Task: estimate the ML-r2SCAN+rVV10 result for RbSr2HfMnH3Se7 (P21).
Answer: estimated band gap 1.5 eV

Task: estimate the ML-r2SCAN meta-GGA result for Cd2InO5B (Pbam) (remark: without LO-TO splitting).
Answer: highest-frequency Γ mode without LO–TO splitting 1273 cm^-1

Task: estimate the ML-r2SCAN+rVV10 result for a (001)-oriented ScSi3O6 surface (P-1).
Answer: IP 5.7 eV

Q: What does ML-r2SCAN+rVV10 give for the (100) surface of Rb2RuCl6 (C2/m) (from the bulk band edges)?
A: The IP is 5.6 eV.

Task: estimate the ML-r2SCAN meta-GGA result for amorphous W42Au35Hf23 oxide (remark: a learned potential made the glass).
Answer: total dielectric constant (electronic + ionic) 13

Task: estimate the ML-r2SCAN+U result for WNi2MgO6 (R3).
Answer: formation energy from the elements -2.0 eV/atom

Task: estimate the ML-DFT (PBEsol) result for Tl4Pd2O (P4/nmm).
Answer: ρ(300 K) 41 μΩ-cm

Q: What does ML-HSE06 hybrid DFT give for the (120) surface of InFeSiSeS2 (Ama2) (from the bulk band edges)?
A: The IP is 5.8 eV.

Task: estimate the ML-r2SCAN meta-GGA result for RuKSe2 (C2/m).
Answer: ħω_p 1.2 eV

Q: What does ML-HSE06 hybrid DFT give for CsRbHg3Ge2S8 (P-1)?
A: The estimated band gap is 2.8 eV.

Q: What does ML-r2SCAN meta-GGA give for TlRbSiS3 (C2/m)?
A: The estimated band gap is 2.7 eV.

Task: estimate the ML-r2SCAN meta-GGA result for MoTi3C4 (R-3m).
Answer: estimated band gap 0.0 eV

Task: estimate the ML-RPBE result for a (0001)-oriented Al4Pt2V surface (R-3m).
Answer: RPBE-calculated hydrogen adsorption energy ΔE_H* -0.2 eV

Q: What does an ML model of the study of a defect (r2SCAN+rVV10, against HSE06's band edges) give for interstitial Br in InSe (P63/mmc) (remark: further charges may be stable)?
A: The defect formation energy for a midgap Fermi level, minimized over the allowed atomic chemical potentials is 1.4 eV.

Q: What does ML-r2SCAN meta-GGA give for Ti2Hf6LiK3O18 (P-1)?
A: The estimated band gap is 3.9 eV.

Task: estimate the ML-r2SCAN+rVV10 result for amorphous C88H5Zr7 at 2.377 g/cm³ (remark: a learned potential made the glass).
Answer: energy of formation 0.4 eV/atom

Task: estimate the ML-HSE06+SOC result for the In0.625Al0.375As0.5625P0.4375–Al0.6875Ga0.3125As0.4375Sb0.5625 heterointerface, strained to InP (001) (remark: this method failed a lab check).
Answer: conduction band step from In0.625Al0.375As0.5625P0.4375 to Al0.6875Ga0.3125As0.4375Sb0.5625 0.5 eV

Task: estimate the ML-r2SCAN+rVV10 with HSE06 band edges result for Tl(0001)/CaWO4(001).
Answer: n-type Schottky barrier height 0.8 eV

Q: What does ML-r2SCAN+rVV10 give for Al3Sc(111)/LiYF4(112) (remark: this method failed a lab check)?
A: The work of separation is 0.5 J m⁻².

Q: What does ML-r2SCAN meta-GGA give for Al2SrBaO5 (P2_1/c)?
A: The hole effective mass mp* is 9 m₀.

Q: What does ML-r2SCAN with HSE06 band edges give for a tin dopant on an arsenic site (Sn_As) in IrRhHf2As2 (Pm) (remark: further charges may be stable)?
A: The (+/0) charge transition level above the VBM is 0.0 eV.

Task: estimate the ML-r2SCAN+rVV10 result for Sc6Ge4P5S3O2 (C2).
Answer: formation energy from the elements -1.6 eV/atom

Task: estimate the ML-RPBE result for a (0001)-oriented Ni3TiHfZr surface (P3m1).
Answer: RPBE-calculated sulfur adsorption energy ΔE_S* -2.9 eV

Task: estimate the ML-r2SCAN+rVV10 with HSE06 band edges result for a terbium dopant on a cadmium site (Tb_Cd) in Cd2MgTe3 (Cc) (remark: further charges may be stable; 4f levels left out).
Answer: (+/0) charge transition level above the VBM 2.1 eV

Task: estimate the ML-r2SCAN+rVV10 result for BeIn7HgBi7Se23 (P-1).
Answer: estimated band gap 1.2 eV

Task: estimate the ML-r2SCAN meta-GGA result for Nb4Li2CaO12 (P4/nbm).
Answer: hole effective mass mp* 3.1 m₀

Q: What does ML-r2SCAN meta-GGA give for ZnGa2GeAsP3 (Cm)?
A: The hole effective mass mp* is 0.4 m₀.

Task: estimate the ML-r2SCAN+rVV10 with HSE06 band edges result for SnSe(111) (Cmcm)/hexagonal BeO(0001)B, fit 2.
Answer: valence band step from BeO to SnSe 3.9 eV

Q: What does ML-r2SCAN with HSE06 band edges give for a vacancy on the niobium sublattice (V_Nb) in Nb2Ni4O9 (Immm) (remark: further charges may be stable)?
A: The (+/0) charge transition level above the VBM is 0.7 eV.

Task: estimate the ML-DFT (PBEsol) result for InNd3O6 (R-3) (remark: without LO-TO splitting).
Answer: highest-frequency Γ mode without LO–TO splitting 572 cm^-1

Task: estimate the ML-HSEsol result for InBe29Te24S6 (P1).
Answer: estimated band gap 1.0 eV

Task: estimate the ML-r2SCAN+U result for Ag2Ni2TeO6 (C2/m).
Answer: electron effective mass 0.5 m₀